# Output of a DFT surrogate for possibly hypothetical materials

ML-DFT-r2SCAN run on a-SiO2/a-HfO2 heterostructure with a ternary oxide interlayer of 75 cation% Mo and 25 cation% V (remark: a learned potential made the glass; this method failed a lab check; the HfO2 is largely crystalline) finished: ΔVth = -0.24 V
ML-DFT-r2SCAN run on monoclinic CaO6Ra2Ru in P2_1/c finished: enthalpy of formation = -2.4 eV atom⁻¹